Machine-learning estimates, not calculations

## diamond-cubic Ge, Bi_Ge-Cl_i pair
ML-estimated HSE06 results
binding energy with pair and constituents neutral: 0.41 eV